Crystal & Space group & Functional & m* of holes parallel to the (001) plane [m_e] \\
\hline
Ru$_{2}$SrBaO$_{8}$ & R$\bar{3}$, #148 & ML-r2SCAN & 15 \\
Na2FeF5 & P4/mmm & ML-r2SCAN+U & 6 \\